| Compound | Functional | Remark | Separation work [J/m2] |
|---|---|---|---|
| calcium(001)/Sr-ended strontium zirconate (101) | ML-r2SCAN+rVV10 | this method failed a lab check | 0.97 |